ML-r²SCAN+U gives NaMgFeH6 (P321) a formation energy of -0.24 eV per atom. ML-r2SCAN predicts that Dy2PdGe (P2_1/m) has a shear modulus of 42.0 GPa.